Machine-learning estimates, not calculations

An Al–O defect pair (Al$_{\mathrm{Si}}$–O$_{\mathrm{Si}}$) in zinc-blende Si$_{0.5}$Ge$_{0.5}$ (alloy in an ordered configuration) was studied in ML-predicted hybrid DFT (HSE06), where its pair binding energy (positive means attraction) for (Al$_{\mathrm{Si}}$–O$_{\mathrm{Si}}$)$^{×}$ from Al$_{\mathrm{Si}}$′ + O$_{\mathrm{Si}}^{•}$ equals 0.58 eV.